Surrogate-model predictions

We ran ML-HSE06 on a nearest-neighbor pair of a Co interstitial and Ti substituting for Hf in monoclinic HfO2 (space group P21/c) and found that its energy released by the reaction Ti_Hf(0) + Co_i(+3) → Ti_Hf–Co_i(+3) is 0.48 eV.